Machine-learning estimates for materials that may not exist (not simulated directly).

crystal; symmetry; case; theory; total energy change on exchanging the positions of two nearby atoms [eV]
Ca3GaN; Pm-3m; Ga and Ca on each other's sites, charge: 0; ML-r²SCAN+rVV10; 3.1
CaLa3Zn8AgSn; Cmmm; Ag_Sn + Sn_Ag antisite pair, charge: 0; ML-r2SCAN; 0.1